Machine-learning estimates, not calculations

{"formula": "Im-3m Mo(100) on R-3c Ni3C(10-14)", "xc": "estimated r2SCAN+rVV10", "work of separation [J m⁻²]": 4.99}
{"formula": "R32 Ni3S2(21-31) on P63/mmc Co(10-10)", "xc": "estimated r2SCAN+rVV10", "work of separation [J m⁻²]": 2.34}
{"formula": "Zn(0001) [P63/mmc] deposited on LaPb3(110) [Pm-3m]", "xc": "estimated r2SCAN+rVV10", "work of separation [J m⁻²]": 1.24}
{"formula": "LuRh2(110) [Fd-3m] deposited on Po(100) [Pm-3m]", "xc": "estimated r2SCAN+rVV10", "work of separation [J m⁻²]": 2.31}
{"formula": "Nb2O5(100) [C2/c] deposited on RbLuS2(10-14) [R-3m]", "xc": "estimated r2SCAN+rVV10", "work of separation [J m⁻²]": 0.73}
{"formula": "Ta3Al2C(110) [P4132] deposited on BaTiO3(11-20) [R3m]", "xc": "estimated r2SCAN+rVV10", "remark": "this method failed a lab check: work of separation", "work of separation [J m⁻²]": 2.3}
{"formula": "Pm-3m TbHg(110) on I-42m Cu2HgSiTe4(110)", "xc": "estimated r2SCAN+rVV10", "remark": "this method failed a lab check: work of separation", "work of separation [J m⁻²]": 1.77}
{"formula": "Im-3m Cr(110) on Fm-3m BaF2(111)", "xc": "estimated r2SCAN+rVV10", "remark": "this method failed a lab check: work of separation", "work of separation [J m⁻²]": 0.66}
{"formula": "Ti2N(111) [P42/mnm] deposited on RbHoO2(10-11) [R-3m]", "xc": "estimated r2SCAN+rVV10", "remark": "this method failed a lab check: work of separation", "work of separation [J m⁻²]": 0.91}
{"formula": "Fm-3m LaTe(100) on P-62m Pd2Si(0001)", "xc": "estimated r2SCAN+rVV10", "work of separation [J m⁻²]": 1.83}
{"formula": "P42/mnm TaO2(100) on P63/mmc Zr(0001)", "xc": "estimated r2SCAN+rVV10", "work of separation [J m⁻²]": 2.84}
{"formula": "Fe(110) [Im-3m] deposited on Hf5Ge3(10-11) [P63/mcm]", "xc": "estimated r2SCAN+rVV10", "work of separation [J m⁻²]": 3.75}
{"formula": "Pt(100) [Fm-3m] deposited on PtSi(101) [Pnma]", "xc": "estimated r2SCAN+rVV10", "work of separation [J m⁻²]": 3.96}
{"formula": "MgF2(101) [P42/mnm] deposited on AlTaO4(001) [Pbcn]", "xc": "estimated r2SCAN+rVV10", "work of separation [J m⁻²]": 2.18}
{"formula": "Fm-3m Al(110) on Pm-3n Nb3Sn(110)", "xc": "estimated r2SCAN+rVV10", "work of separation [J m⁻²]": 4.39}
{"formula": "LaOBr(001) [P4/nmm] deposited on Ag3PO4(100) [P-43n]", "xc": "estimated r2SCAN+rVV10", "work of separation [J m⁻²]": 0.73}
{"formula": "Pt2Ge(11-21) [P-62m] deposited on CuAu3(111) [Pm-3m]", "xc": "estimated r2SCAN+rVV10", "work of separation [J m⁻²]": 2.36}
{"formula": "C2/m Ni3Sn4(20-1) on P63/mmc Ti2GaN(0001)", "xc": "estimated r2SCAN+rVV10", "work of separation [J m⁻²]": 3.77}
{"formula": "LaPb3(110) [Pm-3m] deposited on Al2O3(01-12) [R-3c]", "xc": "estimated r2SCAN+rVV10", "remark": "this method failed a lab check: work of separation", "work of separation [J m⁻²]": 0.87}
{"formula": "YSi(001) [Cmcm] deposited on ZrRh3(100) [Pm-3m]", "xc": "estimated r2SCAN+rVV10", "work of separation [J m⁻²]": 4.13}
{"formula": "CdTe(100) [F-43m] deposited on ScPdSb(110) [F-43m]", "xc": "estimated r2SCAN+rVV10", "work of separation [J m⁻²]": 1.23}
{"formula": "InBi(001) [P4/nmm] deposited on PrHg(100) [Pm-3m]", "xc": "estimated r2SCAN+rVV10", "work of separation [J m⁻²]": 1.73}
{"formula": "P63/mmc Cd(0001) on P42/nmc ZrO2(001)", "xc": "estimated r2SCAN+rVV10", "remark": "this method failed a lab check: work of separation", "work of separation [J m⁻²]": 0.55}
{"formula": "MoB(001) [I41/amd] deposited on Li(111) [Im-3m]", "xc": "estimated r2SCAN+rVV10", "work of separation [J m⁻²]": 2.27}
{"formula": "MoSi2(101) [I4/mmm] deposited on In4Sn3O12(001) [P-1]", "xc": "estimated r2SCAN+rVV10", "remark": "this method failed a lab check: work of separation", "work of separation [J m⁻²]": 2.8}
{"formula": "CuAu(101) on a BN(110) (zinc blende structure) substrate", "xc": "estimated r2SCAN+rVV10", "remark": "this method failed its lab check", "work of separation [J m⁻²]": 1.01}
{"formula": "Hf3AlN(001) [Cmcm] deposited on MnBi(10-10) [P63/mmc]", "xc": "estimated r2SCAN+rVV10", "work of separation [J m⁻²]": 1.83}
{"formula": "HoMg(110) [Pm-3m] deposited on Gd2BiO2(103) [I4/mmm]", "xc": "estimated r2SCAN+rVV10", "work of separation [J m⁻²]": 1.88}
{"formula": "Na(110) [Im-3m] deposited on MgPd(100) [Pm-3m]", "xc": "estimated r2SCAN+rVV10", "work of separation [J m⁻²]": 1.76}
{"formula": "NbB2(10-11) [P6/mmm] deposited on InTe(111) [Fm-3m]", "xc": "estimated r2SCAN+rVV10", "work of separation [J m⁻²]": 1.25}
{"formula": "Cu6Sn5(001) [C2/c] deposited on In(001) [I4/mmm]", "xc": "estimated r2SCAN+rVV10", "work of separation [J m⁻²]": 1.59}
{"formula": "NdB6(111) [Pm-3m] deposited on NiTe2(0001) [P-3m1]", "xc": "estimated r2SCAN+rVV10", "work of separation [J m⁻²]": 0.73}